Task: estimate the ML-DFT (r2SCAN) result for RbScHBP2O9 (P-1).
Answer: ε(0) 7

Q: What does ML-DFT (r2SCAN) give for La5Mg4Pt (P4/mmm)?
A: The intraband plasma frequency is 3.0 eV.

Q: What does ML-hybrid DFT (HSE06) give for Be4V5Br3O11 (P2_1/m)?
A: The formation energy per atom is -2.4 eV/atom.

Q: What does ML-RPBE give for MAX-phase V2GaN (10-10)?
A: The adsorption energy of atomic hydrogen at the GGA-RPBE level is -0.1 eV.

Task: estimate the ML-DFT (r2SCAN) result for Ca31Al (Pm-3m).
Answer: formation energy per atom 0.0 eV/atom

Q: What does ML-DFT-PBEsol give for MgCo5Al4 (P4/mmm)?
A: The ρ(300 K) is 7 micro-ohm cm.

Task: estimate the ML-DFT (r2SCAN) result for Ta24Mo7Sb (Fm-3m).
Answer: modulus of rigidity (G) 69 GPa

Task: estimate the ML-r2SCAN+rVV10 result for Ca4ZnS3 (P6_3/mmc).
Answer: compression modulus 51 GPa